film of Hf3Y on HfO2 by ML-r²SCAN (remark: a learned potential made the glass) → work of adhesion W_ad for rigid separation 3.6 J/m^2
MnSnMgO4 [C2/c, #15] by ML-r2SCAN+U → predicted E_g 1.4 eV
CoLi2Si2Ge2Se6S4 [Pc, #7], T = 300 K by ML-r²SCAN → isotope-pure lattice thermal conductivity (LTC) 3.1 W/m-K
Y4CoS8 [C2/m, #12] by ML-r2SCAN, quasi-harmonic to first order → mean linear thermal expansion coefficient at 300 K from r2SCAN 12 ppm/°C
MoCaN2 [P4/mmm, #123] by ML-r2SCAN+rVV10 → predicted E_g 0.0 eV
Li2B4O7 (lithium tetraborate) [I41cd, #110], (100) slab, from the bulk band edges by ML-HSE → ionisation energy 8.4 eV
Mg2Rb2HF5 [P4/mmm, #123], Vac_Mg center, in the growth regime where the defect forms most readily by ML-r2SCAN with HSE06 band edges (remark: further charges may be stable) → defect formation energy with E_F halfway between the VBM and CBM 0.3 eV
InDyI3Cl [P21/c, #14] by ML-r2SCAN+rVV10 → hole effective mass m_h* 1.3 m₀
Cu6RbK2Br3F6 [P21, #4] by ML-r2SCAN+rVV10 → electron band mass 0.6 m₀
C16H11NOS2(111) slab [Pnma, #62] by ML-r²SCAN → surface energy per unit area 0.1 J/m^2
Ni6CoN(3-1-21) slab [R-3, #148] by ML-r²SCAN → fluorine adsorption energy calculated with the r²SCAN functional -0.8 eV
LuB2 on InP(001) by ML-r2SCAN with HSE06 band edges (remark: this method failed a lab check) → electron Schottky barrier 0.2 eV
GaN(10-10) (P63mc)/TlAsS2(001) (P21/c) by ML-r2SCAN+rVV10 with HSE06 band edges → valence band offset of GaN with respect to TlAsS2 -0.7 eV
Mg4Co2Na [R-3m, #166] by ML-r²SCAN → predicted E_g 0.0 eV
Hf2Y3RbAsO11 [Cc, #9] by ML-r²SCAN → r2SCAN high-frequency relative permittivity 4.0
Sr2Mn4O [Fd-3m, #227] by ML-r²SCAN → direction-averaged coefficient of linear thermal expansion (CLTE) at 300 K 17 ppm/°C
CsRuBr6 [F-43m] by ML-r2SCAN+rVV10 → hole effective mass m_h* 1.7 m₀
As2S3 (arsenic trisulfide) [P31c, #159] by ML-r2SCAN, without spin-orbit coupling, over all directions → electron band mass 0.8 m₀
InxGa1−xP (x = 0.75)/Si1−xGex (x = 0.1875) heterostructure, pseudomorphic on GaAs(110) by ML-HSE06 with spin–orbit coupling (remark: this method failed a lab check) → conduction band offset of Si0.8125Ge0.1875 with respect to In0.75Ga0.25P -0.3 eV
Ba3Ni2Ga3 [C2/m] by ML-r²SCAN → ħω_p 2.9 eV
Sc3Ru2Sr2B4 [Fmmm, #69] by ML-r²SCAN → ħω_p 2.5 eV
Al2Co3PtAs4 [P-4m2] by ML-r²SCAN → bulk modulus B 144 GPa
Pt2TmGe2 [I4/mmm, #139] by ML-r²SCAN → ħω_p 5.2 eV
RaSe3(100) slab [P-421m, #113], from the bulk band edges by ML-HSE → ionisation energy 5.9 eV
GaAs/InxAl1−xP (x = 0.9375) heterostructure, pseudomorphic on In0.375Ga0.625As(001) by ML-HSE06 with spin–orbit coupling (remark: this method failed a lab check) → conduction band offset of In0.9375Al0.0625P with respect to GaAs 0.1 eV
Cu4IrSc(110) slab [F-43m, #216] by ML-r²SCAN → E_vac − E_F 4.3 eV
Sc2TaWC4 [P2/m] by ML-r²SCAN → formation enthalpy -0.7 eV per atom
C6H14N8FeO2 [P21/c, #14] by ML-r2SCAN+rVV10 → hole effective mass m_h* 17 m₀
Rh12Sn3In19Cr2Ca12 [P63/mmc, #194] by ML-r²SCAN → formation enthalpy -0.6 eV per atom
ScLa3O6(21-34) slab [R-3, #148], from the bulk band edges by ML-r²SCAN → ionisation energy 4.6 eV
Y3P2 [P-3m1, #164] by ML-r2SCAN+rVV10 → ħω_p 2.5 eV
SnZnRbCl5 [C2/c, #15] by ML-HSE → predicted E_g 3.8 eV